Surrogate-model predictions

Calculations on I4/mcm W2B(001) on P63/mmc Tb(10-10) with ML-r2SCAN+rVV10 yield a W_sep of 4.08 J/m².

Calculations on orthorhombic LaInO3 (100) with a cubic SrHg (100) overlayer with ML-r2SCAN+rVV10 (remark: this method failed a lab check: work of separation) yield a W_sep of 1.77 J/m².

Calculations on cubic CsF (100) with a hexagonal Ta3AlC2 (0001) overlayer with ML-r2SCAN+rVV10 (remark: this method failed a lab check: work of separation) yield a W_sep of 0.33 J/m².

With ML-r2SCAN+rVV10, we obtain for rutile RuO2 (100) with a hexagonal Nb2AlC (10-10) overlayer a W_sep of 3.39 J/m².